Compound & Space group & Method & Valence spin splitting coefficient α [eV Å] \\
\hline
YSc$_3$In$_4$S$_{12}$ & P$\bar{1}$ & ML-r2SCAN + spin-orbit coupling & 0.0000 \\
Bi$_2$GeS$_4$ & Fd$\bar{3}$m & ML-r2SCAN + spin-orbit coupling & 0.0000 \\
ordered Rb$_{1.5}$Li$_{1.5}$As & R$\bar{3}$m & ML-r2SCAN + spin-orbit coupling & 0.0000 \\
NaLiZn6P2N8 & P1 & ML-r2SCAN + spin-orbit coupling & 0.0762 \\
cubic double perovskite BiKRb2F6 & - & ML-r2SCAN + spin-orbit coupling & 0.0000 \\
Ca$_3$CuIrO$_6$ & C2/c & ML-r2SCAN + spin-orbit coupling & 0.0000 \\
Al$_2$Si$_2$O$_7$ & P$\bar{1}$ & ML-r2SCAN + spin-orbit coupling & 0.0000 \\
tellurium(II) bromide (TeBr$_2$) & C2/c & ML-r2SCAN + spin-orbit coupling & 0.0000 \\
CrH$_2$C$_4$PO$_4$ & Cmce & ML-r2SCAN + spin-orbit coupling & 0.0000 \\
caesium calcium fluoride (CsCaF$_3$) & Pm$\bar{3}$m & ML-r2SCAN + spin-orbit coupling & 0.0000 \\
PbHg$_2$S$_2$I$_2$ & P4/mbm & ML-r2SCAN + spin-orbit coupling & 0.0000 \\
Na2SO4·8H2O & P-1 & ML-r2SCAN + spin-orbit coupling & 0.0000 \\
TlTaS2O8 & R-3 & ML-r2SCAN + spin-orbit coupling & 0.0000 \\
K$_2$SnTe$_3$ & Cmc2$_1$ & ML-r2SCAN + spin-orbit coupling & 0.2322 \\
barium diazide (Ba(N$_3$)$_2$) & Fddd & ML-r2SCAN + spin-orbit coupling & 0.0000 \\
Ca$_3$Bi$_3$Au$_2$Se$_3$I$_3$Br$_2$ & P$\bar{1}$ & ML-r2SCAN + spin-orbit coupling & 0.0000 \\